Estimates from a network trained on simulations for materials that may not exist (not simulated directly):

According to ML-r2SCAN, the TaAl/SiO2 interface (remark: a learned potential made the glass; this method failed a lab check) has an effective work function of the metal on the dielectric of 4.0 eV.
At the ML-r2SCAN+rVV10 level, a neutral Se vacancy defect in tetragonal ordered Hg0.2Zn0.8Se (space group I-4) (Se-rich) shows an energy of formation of 2.3 eV.